Output of a DFT surrogate for materials that may not exist (not first-principles results)

compound  space group  method  result
V2Ni8Zn  C2/m  ML-r²SCAN  plasma energy ħω_p 2.46 eV
GaRh2Pd  Pmmn  ML-r²SCAN  plasma energy ħω_p 3.94 eV
Nb6TlC3Cl2  Fmmm  ML-r²SCAN  plasma energy ħω_p 3.62 eV
HfZrCoIr  F-43m  ML-r²SCAN  plasma energy ħω_p 3.96 eV
Sm2Zn6Ge3  P-62m  ML-r²SCAN  plasma energy ħω_p 1.84 eV
Co3TiBiS2  R-3m  ML-r²SCAN  plasma energy ħω_p 1.09 eV
NbVFe4  F-43m  ML-r²SCAN  plasma energy ħω_p 3.41 eV
Hf7Zr3In21Pd  P-43n  ML-r²SCAN, from the Fermi surface  direction-averaged plasma frequency 2.78 eV
Ta19Pb3Se18S16  P1  ML-r²SCAN+rVV10, from the Fermi surface  direction-averaged plasma frequency 1.00 eV
La2MnPdGe4  Amm2  ML-r²SCAN  plasma energy ħω_p 2.40 eV
Ti2GaCuSi2AgAu  P4/nmm  ML-r²SCAN  plasma energy ħω_p 3.61 eV
Ba5SrCa2Ti10Pd3Pt2  Imm2  ML-r²SCAN  plasma energy ħω_p 1.57 eV
Sr8La  I4/mmm  ML-r²SCAN  plasma energy ħω_p 1.66 eV
LaNRhIr  Cmmm  ML-r²SCAN  plasma energy ħω_p 4.27 eV
Co3Ni2Ga3  Pm  ML-r²SCAN  plasma energy ħω_p 4.24 eV
Sc8Si2Ge2Te2SeS  P4mm  ML-r²SCAN  plasma energy ħω_p 2.47 eV
Hf2Sc12VSn2NO2  Fm-3m  ML-r²SCAN  plasma energy ħω_p 1.65 eV
CaTi4Ni5  P4/mmm  ML-r²SCAN  plasma energy ħω_p 3.64 eV
Hf3InAg2S18  Cc  ML-r²SCAN+rVV10  plasma energy ħω_p 0.79 eV
Ca3Tb3Ga4Cu5Au3  P2221  ML-r²SCAN  plasma energy ħω_p 3.07 eV
CaSr4Au5  P4/mmm  ML-r²SCAN  plasma energy ħω_p 5.50 eV
Sr2Cu2Al3  Cmmm  ML-r²SCAN  plasma energy ħω_p 4.70 eV
Y10In8Ag10Sn7  P63mc  ML-r²SCAN  plasma energy ħω_p 1.60 eV
Cu5Te2F  P21/c  ML-r²SCAN+rVV10  plasma energy ħω_p 1.61 eV
Zr15N16  Amm2  ML-r²SCAN  plasma energy ħω_p 3.88 eV
La6Zr2NiP14  Cmmm  ML-r²SCAN  plasma energy ħω_p 2.72 eV
La3Fe2Al3  C2/m  ML-r²SCAN, from the Fermi surface  direction-averaged plasma frequency 2.41 eV
NaCu2Ta4O12  Immm  ML-r²SCAN  plasma energy ħω_p 1.31 eV
ThRu3B4  Cmcm  ML-r²SCAN  plasma energy ħω_p 2.71 eV
ZrTi2Pd3  P4/mmm  ML-r²SCAN  plasma energy ħω_p 4.48 eV
TiCoGa5  R-3  ML-r²SCAN  plasma energy ħω_p 3.48 eV
CaHg2Ga  P4/mmm  ML-r²SCAN  plasma energy ħω_p 7.09 eV